# Values estimated by a neural network

We ran ML-RPBE on Pd8PtBi2(100) surface in C2/m and found that its DFT-RPBE adsorption energy E_ads of H is -0.2 eV. We ran ML-DFT-r2SCAN on Ba2Mg3F10(201) surface in C2/m and found that its surface energy is 0.7 J/m^2.